Estimated by a model fitted to DFT

When PbTe(111) (Fm-3m)/PtO2(010) (Pnnm) is calculated with ML-estimated r2SCAN+rVV10, the ideal work of separation is 1.16 J m⁻².

When MoP(0001) (P-6m2)/BN(0001) (P6_3/mmc) is calculated with ML-estimated r2SCAN+rVV10 (remark: this method failed a lab check: work of separation), the ideal work of separation is 0.95 J m⁻².

We ran ML-estimated r2SCAN+rVV10 on P63/mmc LiNbO2(0001) on R-3c InF3(01-12) and found that its ideal work of separation is 1.09 J m⁻².

When C2/c LuNbO4(010) on Fm-3m ZrO2(110) is calculated with ML-estimated r2SCAN+rVV10, the ideal work of separation is 1.12 J m⁻².

When HfZrO4(001) (P-1) [baddeleyite (001)]/NaF(100) (Fm-3m) is calculated with ML-estimated r2SCAN+rVV10, the ideal work of separation is 0.78 J m⁻².

When MgB2(10-11) (P6/mmm)/Sr3BiN(110) (Pm-3m) is calculated with ML-estimated r2SCAN+rVV10 (remark: this method failed a lab check: work of separation), the ideal work of separation is 0.89 J m⁻².

When the CeO2(111)–CuAu(101) interface is calculated with ML-estimated r2SCAN+rVV10 (remark: this method failed a lab check: a work of adhesion's change between two substrates), the ideal work of separation is 1.03 J m⁻².

When Fm-3m Ag(100) on Cmcm ScSi(001) is calculated with ML-estimated r2SCAN+rVV10, the ideal work of separation is 1.77 J m⁻².

We ran ML-estimated r2SCAN+rVV10 on Ti(0001) (P6_3/mmc)/LaPd3(110) (Pm-3m) and found that its ideal work of separation is 4.1 J m⁻².

We ran ML-estimated r2SCAN+rVV10 on R-3m Pt2Te3(0001) on P-3m1 Pd3P2S8(0001) (remark: this method failed a lab check: work of separation) and found that its ideal work of separation is 0.16 J m⁻².

We ran ML-estimated r2SCAN+rVV10 on CaMg2As2(10-11) (P-3m1)/La2GeI2(0001) (R-3m) and found that its ideal work of separation is 0.29 J m⁻².

When ZrB12(111) (Fm-3m)/TiTe2(0001) (P-3m1) is calculated with ML-estimated r2SCAN+rVV10, the ideal work of separation is 0.6 J m⁻².